Output of a DFT surrogate for known or invented materials (not first-principles results).

ML-r²SCAN+rVV10 predicts that Bi3In3Mo2S13(0001) surface (P312) has an ionization potential (IP) of 5.8 eV.

ML-HSE06 predicts that the (001) surface of Ba4As2O (I4/mmm) (from the bulk band edges) has an ionization potential (IP) of 3.4 eV.

ML-r²SCAN+rVV10 with HSE06 band edges predicts that P4/mmm PdHg(110) on P6/mmm Li3N(11-20) (remark: this method failed a lab check) has an n-type Schottky barrier height of 1.0 eV.

ML-HSE06 + spin-orbit coupling gives the HgCdS (Hg content 31.25%)/ZnSTe (Te content 62.5%) heterojunction, coherently strained to (110)-oriented InP (remark: this method failed a lab check) a conduction-band offset (second layer minus the first layer) of 1.1 eV.

ML-r²SCAN predicts that BBe4NO4 (R3m) has a ΔH_f of -2.6 eV/atom.

ML-r²SCAN with HSE06 band edges gives Pb vacancy in K2PbSc2O6 (C2/m) (in the growth that favours it most) (remark: further charges may be stable) a formation energy with the Fermi level at midgap of 5.1 eV.

ML-r²SCAN predicts that MnSb3(110) surface (Pm-3m) has a surface energy per unit area of 0.4 J m-2.

ML-r²SCAN+rVV10 with HSE06 band edges predicts that Fm-3m Na2S(111) on P42/mnm SnO2(100) has a valence-band offset (film minus the substrate) of 2.8 eV.

ML-r²SCAN with HSE06 band edges gives a rubidium-on-fluorine antisite (Rb_F) in F3GeRb (R3m) (at the chemical potential limit most favorable to the defect) (remark: further charges may be stable) a formation energy with the Fermi level at midgap of 2.5 eV.

ML-r²SCAN with HSE06 band edges predicts that a silicon vacancy defect (Vac_Si) in barium metasilicate (Pm-3m) (at the chemical potential limit most favorable to the defect) (remark: further charges may be stable) has a formation energy with the Fermi level at midgap of 0.5 eV.

ML-r²SCAN+rVV10 predicts that the (010) surface of AgHgCdGaSe4 (Pc) has a surface energy per unit area of 0.4 J m-2.

ML-r²SCAN predicts that Ni2Ga3 in contact with Si(111) has an interfacial energy of 0.8 J m-2.

ML-r²SCAN predicts that ordered TiGe0.25Si1.75 (I212121) has an orientation-averaged linear expansion coefficient α(300 K) of 10 ×10⁻⁶ K⁻¹.

ML-HSE06 + spin-orbit coupling predicts that the Al0.75Ga0.25As0.5625P0.4375/ZnCdS (Zn content 56.25%) heterojunction, coherently strained to (001)-oriented ZnSe (remark: this method failed a lab check) has a conduction-band offset (second layer minus the first layer) of -0.4 eV.

ML-r²SCAN gives Co2ErFe3 (P6/mmm) a Drude plasma frequency of 4.3 eV.

ML-r²SCAN gives the Fe–O antisite pair in Fe5O (P-3m1) (charge: 0) a defect formation energy E_form of a closely spaced antisite pair of 3.9 eV.